Estimates, from a fitted model

# ML-estimated polycrystalline bulk modulus [gigapascals]; ML-estimated Young modulus [GPa]; ML-estimated θ_D [kelvin]
Fm-3m Cs2SBr6 is 13.5 17.9 124
BaSm2Al2O7 is 157 239 528
LaIr4P12 is 181 250 439
NbNiO4 is 176 181 487
GdSbO4 is 147 162 407
Y0.08Sc0.92 is 55 76 331
EuSnO3F is 136 160 391
Al6Mn3Hg10Te8Se14 is 38.7 41.4 163
FeAsCCl is 34.9 49.6 237
PdWO4 is 99 105 303
YbCo2S5 is 84 103 332
Fm-3m ZrGe is 126 188 409
Pnma Mg0.975Al0.0867Ni0.0153Si0.922O2.974 is 188 261 879
MnAlCu1.9Br0.1 is 106 127 341
Ba2.4Sr0.6NbSO8.5 is 64 83 324
BaNi2S3 is 50 66 284